* monoclinic Ti3Ta2Mn5 (space group No. 12): ML-r2SCAN meta-GGA saturation magnetization 0.232 T
* cubic GdGe6O8I (space group No. 225): ML-r²SCAN+U saturation magnetization 0.283 T
* rhombohedral LuOs2SiC (space group No. 166): ML-r2SCAN meta-GGA saturation magnetization 0.024 T
* orthorhombic TaMoO (space group No. 31): ML-r2SCAN meta-GGA saturation magnetization 0.015 T
* Mn4TiN5 (space group Immm): ML-DFT (PBEsol) saturation magnetization 0.036 T
* MnCoNiSn (space group P4/nmm): ML-r2SCAN meta-GGA saturation magnetization 1.200 T
* orthorhombic BaSr2Co4Hg2As4 (space group No. 65): ML-r2SCAN meta-GGA saturation magnetization 0.000 T
* tetragonal Fe6CBi2 (space group No. 127): ML-r2SCAN meta-GGA saturation magnetization 0.862 T
* monoclinic V3Cu7O10 (space group No. 12): ML-r²SCAN+U saturation magnetization 0.011 T
* Co6In5Ge (space group Cmmm): ML-r2SCAN meta-GGA saturation magnetization 0.000 T
* LaMn2ReBrCl11 (space group P42/mmc): ML-HSE06 hybrid DFT saturation magnetization 0.000 T
* Ni2P2O7 (space group P21/c): ML-r²SCAN+U saturation magnetization 0.001 T